non-crystalline MgO-SiO₂-Y₂O₃ (molar ratio 54.7:33.5:11.7) / an ML model of a learned potential / density: 3.4 g/cm3